Neural-network predictions for real and hypothetical materials (not simulated directly):

crystal, symmetry, functional, DOS at the Fermi level [per eV per atom]
Pd5Ir7, "C2/m, No. 12", ML-r2SCAN, 1.23
Mg3Si2Sn4Rh12, "P-4m2, No. 115", ML-r2SCAN, 0.343
Zr5Ti4Co4, I4/m, ML-r2SCAN, 0.87
SrLa2Rh, "R3m, No. 160", ML-r2SCAN, 0.84
Zr5Ge4Sb2As3Pd2, "Cmce, No. 64", ML-r2SCAN, 0.292
Gd3Ga2, "P42/mnm, No. 136", ML-r2SCAN, 0.539
LaNi4Ga8, "I4/mmm, No. 139", ML-r2SCAN, 0.358
UIn2Co4Si4, "P3m1, No. 156", ML-r2SCAN, 0.409
Rh2GeAs, "P21/m, No. 11", ML-r2SCAN, 0.170
Nb5NiRh4, "P4/mmm, No. 123", ML-r2SCAN, 0.83
CoAl6Cu, "P4/mmm, No. 123", ML-r2SCAN, 0.280
Mo3Zn3Ge2, "Cmcm, No. 63", ML-r2SCAN, 0.339
Tb5Au2Sb, "I4/mcm, No. 140", ML-r2SCAN, 0.82
AlIn4F12, "Im-3m, No. 229", ML-r2SCAN, 0.140
LaZn2Sb2, Cmcm, ML-r2SCAN, 0.262
Sr5La5Si20Ni6Pd4, "P-3m1, No. 164", ML-r2SCAN, 0.319
Hf3TiIr2, "Cmmm, No. 65", ML-r2SCAN, 0.510
YLaNi8B2, "P6/mmm, No. 191", ML-r2SCAN, 0.363
Y2SiTe, "Cmcm, No. 63", ML-r2SCAN, 0.373
BaSr2Sc3In12Bi6, "P-1, No. 2", ML-r2SCAN, 0.419
Ba2RhPdGa6, R-3m, ML-r2SCAN, 0.372
La3Hf5Mg7Al2, "I-43m, No. 217", ML-r2SCAN, 0.83
Ti2Te2SeO, "P21/m, No. 11", ML-r²SCAN+rVV10, 0.251
Pt5Ga2Al, Pbam, ML-r2SCAN, 0.315